Machine-learning estimates for possibly hypothetical materials (not calculations).

| Formula | Functional | Remark | Electron barrier [eV] |
|---|---|---|---|
| interface between MoNi4 and AlAs(001) | ML-r2SCAN with HSE06 band edges | this method failed a lab check | 1.0 |
| Nb6C5 on BP(001) | ML-r2SCAN with HSE06 band edges | this method failed a lab check | 1.0 |
| interface between ZrCr2 and α-Ga2O3(0001) | ML-r2SCAN with HSE06 band edges | this method failed a lab check | 0.2 |
| interface between LaRh2 and 6H-SiC(0001) | ML-r2SCAN with HSE06 band edges | this method failed a lab check | 1.3 |
| interface between ZrB12 and β-Ga2O3(100) | ML-r2SCAN with HSE06 band edges | this method failed a lab check | 0.1 |
| interface between V5Si3 and AlGaN2(10-10) | ML-r2SCAN with HSE06 band edges | this method failed a lab check | 1.7 |
| interface between NiAl and Si(001), with segregated S | ML-r2SCAN with HSE06 band edges | this method failed a lab check | 0.4 |
| LaZn5 on 3C-SiC(110) | ML-r2SCAN with HSE06 band edges | this method failed a lab check | 0.7 |
| interface between Mo3P and InGaP2(110) | ML-r2SCAN with HSE06 band edges | this method failed a lab check | 0.8 |
| interface between La5Si3 and BAs(001) | ML-r2SCAN with HSE06 band edges | this method failed a lab check | 1.1 |
| interface between Hf3Rh5 and AlGaN2(000-1) | ML-r2SCAN with HSE06 band edges | this method failed a lab check | 1.9 |
| interface between HfRh3 and AlGaN2(000-1) | ML-r2SCAN with HSE06 band edges | this method failed a lab check | 2.0 |